Machine-learning estimates, not calculations

Within ML-estimated HSE06, the Si-on-Zr substitution and substitutional I on the O site side by side in monoclinic ZrO2 (space group P21/c) is found to have a binding energy (positive if they attract) (I_O(+3) + Si_Zr(0) → I_O–Si_Zr(+3)) of 1.77 eV.

Within ML-predicted HSE06, a complex of substitutional P on the C sublattice and the Si vacancy in 4H-SiC (remark: shallow levels aren't counted) is found to have a transition level above valence band (0/-1) of 1.74 eV.

Pd at a Si site paired with a Fe_i interstitial in silicon was studied in estimated HSE06, where its binding energy (Fermi level at the conduction band's bottom) equals 0.88 eV.

Within surrogate HSE06, the nearest-neighbour configuration of a vacancy on the Mg sublattice and one F atom in an interstitial position in rock-salt MgO is found to have a fixed-charge binding energy for v_Mg(-2) + F_i(0) → v_Mg–F_i(-2) of 1.19 eV.